Approximate values from a learned model for materials that may not exist:

an ML model of a dielectric-dependent hybrid + spin-orbit coupling run on BaZr0.25Ge0.75O3–SrHf0.25Ti0.75O3 heterointerface, (001) orientation, at the in-plane lattice constant of BaZr0.25Ge0.75O3 (remark: this method failed a lab check) finished: valence-band offset (BaZr0.25Ge0.75O3 minus SrHf0.25Ti0.75O3) = 0.0 eV
an ML model of a dielectric-dependent hybrid + spin-orbit coupling run on β-Al0.75In0.25GaO3–β-(Al0.375Ga0.625)2O3 heterointerface, (010) orientation, at the in-plane lattice constant of β-Al1.25Ga0.75O3 (remark: this method failed a lab check) finished: valence-band offset (β-Al0.75In0.25GaO3 minus β-Al0.75Ga1.25O3) = 0.1 eV
an ML model of a dielectric-dependent hybrid + spin-orbit coupling run on KNb0.75Sb0.25O3–LaScO3 heterointerface, (001) orientation, at the in-plane lattice constant of Ba0.5Sr0.5ZrO3 (remark: this method failed a lab check) finished: valence-band offset (KNb0.75Sb0.25O3 minus LaScO3) = 0.2 eV
an ML model of a dielectric-dependent hybrid + spin-orbit coupling run on β-Al0.5In0.5GaO3–β-(Al0.75In0.25)2O3 heterointerface, (001) orientation, at the in-plane lattice constant of β-Ga2O3 (remark: this method failed a lab check) finished: valence-band offset (β-Al0.5In0.5GaO3 minus β-Al1.5In0.5O3) = 0.5 eV